Rough figures, taken from calculations and perturbed at random

At the approximate hybrid DFT (HSE06) level, a complex of a substitutional tellurium atom and a substitutional antimony atom in diamond cubic Si shows a (0/1+) defect level above the top of the valence band of 1.19 eV.
According to approximate hybrid DFT (HSE06), C on O's site next to C on O's site in monoclinic HfO2 (P21/c) (remark: a level of C_O–C_O may be missing) has a pairing energy (> 0 is attractive) for Fermi level at the conduction band minimum of -1.19 eV.